Values estimated by a neural network for materials that may not exist (not calculations):

CsLiRuF6 [P312] was studied in ML-DFT (r2SCAN), where its hole effective mass m_h* equals 34 mₑ. Within ML-DFT (r2SCAN), KCoTmS3 [P2_1] is found to have a hole effective mass m_h* of 3.00 mₑ. KInUCl6 [P-31c] was studied in ML-r2SCAN+U, where its hole effective mass m_h* equals 4.5 mₑ. Within ML-DFT (r2SCAN), SrErGe4N7 [P6_3mc] is found to have a hole effective mass m_h* of 2.13 mₑ. K3CaZn2F9 [P-3m1] was studied in ML-DFT (r2SCAN), where its hole effective mass m_h* equals 2.32 mₑ. Ba3Ni3(PO4)4 [Imm2] was studied in ML-DFT (r2SCAN), where its hole effective mass m_h* equals 13.1 mₑ. CaAl2F8 [C2/m] was studied in ML-DFT (r2SCAN), where its hole effective mass m_h* equals 7.7 mₑ. Cr2Fe2SeO12 [Amm2] was studied in ML-r2SCAN+U, where its hole effective mass m_h* equals 6.7 mₑ. BaBe2S3 [Cmcm] was studied in ML-r2SCAN+rVV10, where its hole effective mass m_h* equals 0.81 mₑ. Within ML-r2SCAN+rVV10, Ca3MgTe4 [Cmmm] is found to have a hole effective mass m_h* of 0.63 mₑ. Ca6Si2B18O37 [P31m] was studied in ML-DFT (r2SCAN), where its hole effective mass m_h* equals 10.0 mₑ. Within ML-DFT (r2SCAN), NaSr6O6F [P1] is found to have a hole effective mass m_h* of 3.08 mₑ. Within ML-r2SCAN+rVV10, Na2MgZnBi2 [Ibam] is found to have a hole effective mass m_h* of 0.35 mₑ. Within ML-DFT (r2SCAN), Y2Hf2O5Se2 [I4/mmm] is found to have a hole effective mass m_h* of 0.69 mₑ. YTiO3 [Pnma] was studied in ML-r2SCAN+U, where its hole effective mass m_h* equals 7.9 mₑ. Cu2Os2Br3Cl9 [I-4m2] was studied in ML-r2SCAN+rVV10, where its hole effective mass m_h* equals 4.4 mₑ. CsTl2InCl6 [R-3] was studied in ML-r2SCAN+rVV10, where its hole effective mass m_h* equals 3.5 mₑ. Na3Ca4TiCr7O18 [R-3m] was studied in ML-r2SCAN+U, where its hole effective mass m_h* equals 8.7 mₑ. Within ML-r2SCAN+rVV10, InKAu2S2 [Amm2] is found to have a hole effective mass m_h* of 0.69 mₑ. W2MoS6 [P3m1] was studied in ML-r2SCAN+rVV10, where its hole effective mass m_h* equals 0.82 mₑ. Cs3KCu2As2 [Pm] was studied in ML-r2SCAN+rVV10, where its hole effective mass m_h* equals 1.98 mₑ. Within ML-r2SCAN+rVV10, averaged at 300 K, SrTaF7 [P2_1/m] is found to have an average effective mass of holes of 7.6 mₑ. C14H15Cl2N3Zn [P-1] was studied in ML-r2SCAN+rVV10, where its hole effective mass m_h* equals 7.7 mₑ. Within ML-DFT (r2SCAN), NdAl3S6 [Cmce] is found to have a hole effective mass m_h* of 1.19 mₑ. C8H7CdO9Nb [P-1] was studied in ML-r2SCAN+rVV10, where its hole effective mass m_h* equals 7.0 mₑ. Within ML-r2SCAN+U, Cs3MnF7 [P4/mbm] is found to have a hole effective mass m_h* of 5.4 mₑ. Ba4Pa6Sn3O22 [P1] was studied in ML-DFT (r2SCAN), where its hole effective mass m_h* equals 2.95 mₑ. Within ML-r2SCAN+rVV10, AgInCl4 [I4_1/amd] is found to have a hole effective mass m_h* of 4.6 mₑ. BaFe2F6 [P-31m] was studied in ML-r2SCAN+U, where its hole effective mass m_h* equals 35 mₑ. Sc2TiAg4Ge2Te9 [C2/m] was studied in ML-r2SCAN+rVV10, where its hole effective mass m_h* equals 0.35 mₑ. Within ML-r2SCAN+rVV10, PbZnCoF6 [P-31c] is found to have a hole effective mass m_h* of 5.9 mₑ. Ba9AlAt2H19 [Pmn2_1] was studied in ML-DFT (r2SCAN), where its hole effective mass m_h* equals 2.06 mₑ.